Surrogate-model predictions

1. amorphous Al-As-S (34 at.% As and 29 at.% S, balance Al): ML-r²SCAN (remark: a learned potential made the glass) dielectric constant κ (static) 11
2. K2AgAlAs2 (space group Ibam): ML-r²SCAN bulk modulus B0 33 GPa
3. amorphous silicon hafnium zinc oxide (Si0.78Hf0.17Zn0.05O1.95): ML-r2SCAN+rVV10 (remark: a learned potential made the glass) formation energy relative to the pure elements -3.0 eV/atom
4. CaGdPt (space group Pnma), neutral gadolinium-site vacancy, in the gadolinium-rich limit: ML-r²SCAN defect formation energy 1.8 eV